Machine-learning estimates, not calculations

compound; method; remark; ideal work of separation (W_sep) [J/m2]
P4/mmm TaRu(101) on F-43m GaSb(100); ML-r²SCAN+rVV10; this method failed a lab check: work of separation; 2.4